A fitted model's guesses for possibly hypothetical materials (not first-principles results)

We ran ML-DFT (r2SCAN) on crystalline Fe on HfO$_{2}$, with 4.5 interfacial O atoms per nm² (remark: a learned potential made the glass; this method failed a lab check) and found that its metal gate effective work function is 4.73 eV. When In$_{2}$SnO$_{5}$ in P-1 is calculated with ML-DFT (r2SCAN), the electronic dielectric permittivity ε$_{el}$ (r2SCAN meta-GGA) is 4.28. We ran ML-DFT (r2SCAN) on the tantalum–carbon anti-site defect pair in HfTa$_{2}$C$_{3}$ in Immm (charge: 0) and found that its close anti-site pair energy is 11.11 eV. When TiPt$_{6}$Sn in R-3m is calculated with ML-DFT (r2SCAN), the bulk elastic modulus is 234 GPa. When the (1 0 0) CaBi$_{10}$O$_{10}$S$_{6}$ surface in C2/c (from the bulk band edges) is calculated with ML-DFT (r2SCAN), the IP is 4.97 eV. We ran an ML model of a learned potential on amorphous Ge23Ga23S42Te12 and found that its density is 3.94 g/cm3. We ran ML-DD-RSH-CAM on a carbon substitutional on nitrogen in CdGaON in Pca2$_{1}$ (remark: further charges may be stable) and found that its acceptor ionization energy (0/-1) is 1.69 eV. We ran ML-r²SCAN+rVV10 on MnCd$_{12}$S$_{11}$O$_{54}$ in P1 and found that its estimated energy gap is 1.06 eV.